Surrogate-model predictions

1. zincite (ZnO), complex of fluorine incorporated on the oxygen sublattice and phosphorus incorporated on the zinc sublattice (FO–PZn): ML-estimated HSE06 (remark: shallow levels aren't counted) transition level above valence band (+4/+2) 1.18 eV
2. Cu2O in Pn-3m, Mn on Cu's site next to O on Cu's site: surrogate HSE06 (remark: shallow levels aren't counted) transition level above valence band (0/-1) 1.91 eV
3. zinc-blende GaAs, complex of oxygen incorporated on the arsenic sublattice and phosphorus incorporated on the gallium sublattice (OAs–PGa): ML-predicted HSE06 (remark: shallow levels aren't counted) transition level above valence band (+1/-1) 1.21 eV
4. 3C-SiC in F-43m, complex of gold incorporated on the carbon sublattice and magnesium incorporated on the carbon sublattice (AuC–MgC): ML-predicted HSE06 (remark: shallow levels aren't counted) transition level above valence band (0/-1) 1.48 eV
5. hexagonal La2O3 in P-3m1, N on O's site next to interstitial Mn: ML-HSE06 (remark: shallow levels aren't counted) transition level above valence band (+6/+5) 1.22 eV
6. w-AlN, complex of tin incorporated on the aluminum sublattice and chlorine at an interstitial site (Sn_Al–Cl_i): ML-HSE06 (remark: shallow levels aren't counted) transition level above valence band (+2/+1) 2.41 eV
7. anatase TiO2, complex of fluorine incorporated on the oxygen sublattice and carbon at an interstitial site (F_O–C_i): ML-HSE06 (remark: shallow levels aren't counted) transition level above valence band (+3/+2) 3.26 eV
8. sinoite (Si2N2O), complex of germanium incorporated on the silicon sublattice and nitrogen on the oxygen site (GeSi–NO): ML-HSE06 (remark: shallow levels aren't counted) transition level above valence band (+2/+1) 0.04 eV